Values estimated by a neural network for known or invented materials (not calculations)

The (11-20) surface of NiP<sub>4</sub>O<sub>11</sub> (space group P3m1, No. 156) was studied in ML-r²SCAN, where its E<sub>ads</sub> of H<sub>2</sub>O (r2SCAN) equals -1.58 eV.
Within ML-r2SCAN+rVV10 with HSE06 band edges, a TiH<sub>2</sub>(101)/ThSiO<sub>4</sub>(100) Schottky contact (remark: this method failed a lab check) is found to have an electron barrier height of 2.16 eV.
glassy SiO<sub>2</sub>-Ta<sub>2</sub>O<sub>5</sub>-P<sub>2</sub>O<sub>5</sub> (molar ratio 65.8:28.9:5.4) was studied in ML-r2SCAN with HSE06's shift (remark: a learned potential made the glass; this method failed a lab check), where its estimated E<sub>Tauc</sub> equals 5.09 eV.
a MgS/Si<sub>0.9375</sub>Na<sub>0.0625</sub> heterostructure on Ge(110) was studied in ML-HSE06 + SOC (remark: this method failed a lab check), where its band offset VBM(MgS) − VBM(Si<sub>0.9375</sub>Na<sub>0.0625</sub>) equals -2.26 eV.
Ba<sub>4</sub>Nd<sub>2</sub>MnIr<sub>2</sub>O<sub>14</sub> (space group P-1, No. 2) was studied in ML-r²SCAN, where its modulus of rigidity equals 51 GPa.
Within an ML model of a learned potential, glassy SiO<sub>2</sub>-La<sub>2</sub>O<sub>3</sub>-Y<sub>2</sub>O<sub>3</sub> (molar ratio 63.9:19:17) is found to have a density of 4.35 g/cm³.
I4/mcm Mo2B(001) on Fm-3m SrSe(100), fit 2 was studied in ML-r2SCAN+rVV10 with HSE06 band edges (remark: this method failed a lab check), where its electron barrier height equals 0.21 eV.
Within ML-r²SCAN, ScZrNaCa (space group F-43m) is found to have an estimated E<sub>gap</sub> of 0.00 eV.
a TiAl(110)/Ba<sub>2</sub>ZrS<sub>4</sub>(001) Schottky contact was studied in ML-r2SCAN+rVV10 with HSE06 band edges (remark: this method failed a lab check), where its electron barrier height equals -0.87 eV.
glassy Se<sub>75</sub>Ge<sub>19</sub>Sb<sub>6</sub> was studied in ML-r²SCAN (remark: a learned potential made the glass), where its static dielectric constant equals 9.5.
Within ML-r2SCAN with HSE06 band edges, chlorine substituting for oxygen in Hf<sub>3</sub>GeO<sub>8</sub> (space group I-42m, No. 121) (remark: further charges may be stable) is found to have a donor level (0/+1) above E<sub>v</sub> of 5.31 eV.
Within ML-r2SCAN+rVV10, SiSb<sub>2</sub>Te<sub>4</sub> (2L) (remark: this method failed a lab check) is found to have an interlayer separation energy of 0.329 J m⁻².
Within ML-r²SCAN, the (001) surface of FeNiGe (space group Cmcm, No. 63) is found to have a surface energy of 1.45 J m⁻².
a VN(100) contact to ML α-In<sub>2</sub>Se<sub>3</sub> (tetrahedral In down) was studied in ML-r2SCAN+rVV10 with HSE06 band edges (remark: this method failed a lab check), where its electron barrier height equals 0.04 eV.
An indium-on-arsenic antisite in In<sub>3</sub>AsP<sub>2</sub> (space group Imm2, No. 44) was studied in ML-DD-RSH-CAM (remark: further charges may be stable), where its donor level (0/+1) above E<sub>v</sub> equals 0.49 eV.
The (0001) surface of Ca<sub>2</sub>Co<sub>2</sub>I (space group P6<sub>3</sub>/mmc, No. 194) was studied in ML-RPBE, where its RPBE E<sub>ad</sub>(CO) equals -0.45 eV.
ScMnMg<sub>2</sub> (space group Cmcm, No. 63) was studied in ML-r²SCAN, where its intraband plasma frequency equals 3.30 eV.
Within ML-r²SCAN, melt-quenched amorphous Ni<sub>89</sub>Ta<sub>11</sub> (remark: a learned potential made the glass) is found to have an E<sub>form</sub> of -0.01 eV/atom.
Rb<sub>2</sub>AgZnF<sub>6</sub> (space group I4/mmm, No. 139) was studied in ML-r²SCAN, where its ΔH<sub>f</sub> equals -2.40 eV/atom.
Within ML-r2SCAN+rVV10, glassy Se<sub>79</sub>Ga<sub>13</sub>Ge<sub>8</sub> (remark: a learned potential made the glass) is found to have a density of 4.36 g/cm³.
Within ML-r2SCAN+rVV10, chlorothiazide form I (C<sub>7</sub>H<sub>6</sub>O<sub>4</sub>N<sub>3</sub>S<sub>2</sub>Cl) is found to have an estimated E<sub>gap</sub> of 3.16 eV.
Within ML-r²SCAN, Li<sub>3</sub>ScBi<sub>2</sub> (space group P-3m1, No. 164) is found to have an intraband plasma frequency of 0.95 eV.
the interface between CuAu(101) and KCl(001) was studied in ML-r2SCAN+rVV10 (remark: this method failed a lab check), where its work of separation (WoS) equals 0.40 J m⁻².
a β-Al<sub>0.5</sub>In<sub>0.5</sub>GaO<sub>3</sub>/β-(Al<sub>0.75</sub>In<sub>0.25</sub>)<sub>2</sub>O<sub>3</sub> heterostructure on β-Al<sub>0.5</sub>Ga<sub>1.5</sub>O<sub>3</sub>(010) was studied in an ML model of a dielectric-dependent hybrid + SOC (remark: this method failed a lab check), where its band offset VBM(β-Al<sub>0.5</sub>In<sub>0.5</sub>GaO<sub>3</sub>) − VBM(β-Al<sub>1.5</sub>In<sub>0.5</sub>O<sub>3</sub>) equals 0.48 eV.
InAl<sub>2</sub>S<sub>3</sub> (space group C2/m, No. 12) was studied in ML-r²SCAN, where its electronic part of the relative permittivity at the r²SCAN level equals 5.62.
Pb(001) on OsO2(110) (rutile structure) was studied in ML-r2SCAN+rVV10 (remark: this method failed a lab check), where its work of separation (WoS) equals 1.52 J m⁻².
P213 RuSi(110) on P63mc ZnO(10-10) was studied in ML-r2SCAN+rVV10 (remark: this method failed a lab check), where its work of interfacial separation equals 1.96 J m⁻².
Within ML-HSE06 + SOC, a GaAsSb (Sb fraction 0.5625)/MgSeTe (Te fraction 0.0625) heterostructure on InP(001) (remark: this method failed a lab check) is found to have a band offset VBM(GaAs<sub>0.4375</sub>Sb<sub>0.5625</sub>) − VBM(MgSe<sub>0.9375</sub>Te<sub>0.0625</sub>) of 1.99 eV.
the Mo<sub>2</sub>C/c-BN(110) interface was studied in ML-r2SCAN with HSE06 band edges (remark: this method failed a lab check), where its electron barrier height equals 2.97 eV.
a NiB(111)/SrAgP(0001) Schottky contact was studied in ML-r2SCAN+rVV10 with HSE06 band edges (remark: this method failed a lab check), where its electron barrier height equals 1.07 eV.
A neutral Cu vacancy in FeCu8 (space group I4/mmm) (Cu-rich) was studied in ML-r²SCAN, where its energy of formation equals 1.02 eV.
Cu3Au(111) on BaO(110) (rock salt structure) was studied in ML-r2SCAN+rVV10 with HSE06 band edges, where its electron barrier height equals 1.08 eV.